Approximate values from a learned model for real and hypothetical materials (not simulated directly)

Q: What does ML-r2SCAN+rVV10 give for RbCd2GaTe4 (R3)?
A: The formation energy is -0.63 eV/atom.

Q: What does ML-r²SCAN give for CdPt7 (Fm-3m)?
A: The formation energy is -0.14 eV/atom.

Task: estimate the ML-r²SCAN result for GeBr2 (R-3m).
Answer: formation energy -0.57 eV/atom

Task: estimate the ML-r2SCAN+rVV10 result for Ca3Hf5Ag18Sn16 (Cm).
Answer: formation energy -0.19 eV/atom

Q: What does ML-r²SCAN give for LaMn2O6 (P-31m)?
A: The formation energy is -2.37 eV/atom.

Q: What does ML-r²SCAN give for Sr2Ca8Zn (C2/m)?
A: The formation energy is 0.01 eV/atom.

Task: estimate the ML-r²SCAN result for Y2FSb9S18 (C2/m).
Answer: formation energy -0.72 eV/atom

Q: What does ML-r²SCAN give for ScTaMn2Fe12 (P4/mmm)?
A: The formation energy is 0.03 eV/atom.

Q: What does ML-r²SCAN give for Th7Mo2O16 (I4/mmm)?
A: The formation energy is -3.66 eV/atom.

Task: estimate the ML-r2SCAN+U result for Pb2Cl5 (P21/m).
Answer: formation energy -1.14 eV/atom

Task: estimate the ML-r²SCAN result for Nb2PtCu (P4/mmm).
Answer: formation energy -0.32 eV/atom

Task: estimate the ML-r²SCAN result for SrAu4In (F-43m).
Answer: formation energy -0.46 eV/atom

Task: estimate the ML-r2SCAN+rVV10 result for LiGaGeAs2 (R3m).
Answer: formation energy -0.38 eV/atom

Q: What does ML-r²SCAN give for Ta2NbN5 (P63/mmc)?
A: The formation energy is -0.97 eV/atom.

Task: estimate the ML-r²SCAN result for Zr2GaSb (P21/m).
Answer: formation energy -0.74 eV/atom

Task: estimate the ML-r²SCAN result for Zn2Be3Ge5N10 (I-4).
Answer: formation energy -0.56 eV/atom

Task: estimate the ML-r²SCAN result for Ca6Bi2ON (Fm-3m).
Answer: formation energy -1.46 eV/atom

Q: What does ML-r²SCAN give for La3Tb3Sc2In24 (Pmm2)?
A: The formation energy is -0.50 eV/atom.

Q: What does ML-r2SCAN+rVV10 give for LiMg2InSe4 (I-42m)?
A: The formation energy is -1.24 eV/atom.

Task: estimate the ML-r²SCAN result for Sc2ZrFeCu2Ga3 (Amm2).
Answer: formation energy -0.43 eV/atom

Task: estimate the ML-r2SCAN+rVV10 result for NdRuSi (P4/nmm).
Answer: formation energy -0.83 eV/atom

Q: What does ML-HSE give for Ca5Ge2S7 (C2)?
A: The formation energy is -1.72 eV/atom.

Task: estimate the ML-r2SCAN+U result for RaNiF4 (Cmc21).
Answer: formation energy -3.24 eV/atom

Task: estimate the ML-r2SCAN+rVV10 result for Sr2ScO3I (P4/nmm).
Answer: formation energy -3.21 eV/atom

Q: What does ML-r²SCAN give for La2PtAl2 (Immm)?
A: The formation energy is -0.78 eV/atom.

Task: estimate the ML-r²SCAN result for Ba4CaMn2O6S2 (P-4m2).
Answer: formation energy -2.56 eV/atom

Task: estimate the ML-r²SCAN result for Cu4Si5Pd6Rh5 (P4/mmm).
Answer: formation energy -0.53 eV/atom

Task: estimate the ML-r²SCAN result for CaCo4B4 (P42/n).
Answer: formation energy -0.32 eV/atom

Task: estimate the ML-r²SCAN result for Ba2CrNi2P (C2/c).
Answer: formation energy -0.38 eV/atom

Task: estimate the ML-r²SCAN result for Mo3AlC (Pm-3m).
Answer: formation energy -0.05 eV/atom

Task: estimate the ML-r²SCAN result for HgSnBi2 (R-3m).
Answer: formation energy 0.12 eV/atom

Task: estimate the ML-r2SCAN+rVV10 result for RbSn4S8 (C2/m).
Answer: formation energy -0.62 eV/atom